About these data: all values are estimated by a machine-learned model of the named method and are neither calculated nor measured. Some random noise has been added.

The ML-r2SCAN value of the segregation energy (dopant energy at the best interface site minus that inside the semiconductor) for an interface between LaNi3 and Si(111) containing one Co atom in an interstitial position (remark: an idealized interface) is about -1.8 eV.
The entry for Ag on Si's site next to interstitial B in zinc-blende SiGe (F-43m, an ordered alloy) records the ML-HSE06 binding energy (positive if they attract) (between neutral defects) as about 2.6 eV.
According to ML-HSE06, the binding energy E$_b$ (neutral pair from neutral constituents, energy cost of separating the pair) for Mg$_\text{Si}$–S$_\text{Ge}$ in zinc blende Si$_{0.5}$Ge$_{0.5}$ (ordered mixed crystal) equals about 2.77 eV.
The ML-r2SCAN result for the relaxed work of separation (cost per unit area of detaching the film, with the impurity on the more favourable face) of Cu(111) on AlF3(01-12) with an amount of P equivalent to 0.62 ML between them (remark: not checked against measurements) is 0.2 J m-2.
Entry for ZnTiO3(0001) covered first with a sheet density of 1.4e15 S atoms per cm² and then with Cu(111) (remark: this method failed a lab check: a work of adhesion's change between two substrates): ML-r2SCAN+rVV10 work of separation after relaxation = about 0.46 J m-2.
Here the best-site segregation energy for the TaGe2 (CrSi2 type)/Si(100) heterointerface hosting a single Ni interstitial (remark: an idealized interface) is given by ML-r2SCAN as -1.4 eV.
The ML-r2SCAN segregation energy (energy change on moving the dopant from inside the semiconductor to its most stable interface site) for a single F interstitial at the NiSi2 (fluorite type)/Ge(100) interface (remark: an idealized interface) is about -1.09 eV.
Estimated binding energy (positive if they attract) (between neutral defects) for the ($\mathrm{Pd_{Ga}}$ + $\mathrm{Sb_{N}}$) complex in alpha-gallium nitride (ML-HSE06): about 2.87 eV.
With the ML-HSE06 functional, the binding energy (positive if they attract) (between neutral defects) for Fe in an interstitial position neighboring a vacant O site (Feᵢ–Va_O) in rhombohedral LaAlO₃ (R3̄c, rhombohedral) works out to 1.8 eV.
